Machine-learning estimates:

compound; space group; method; surface energy per unit area [J/m²]
BaSrCa2Ag4 (001) surface; R-3m, No. 166; ML-r2SCAN meta-GGA; 0.44
Sc3VPt2W8 (110) surface; F-43m, No. 216; ML-r2SCAN meta-GGA; 2.74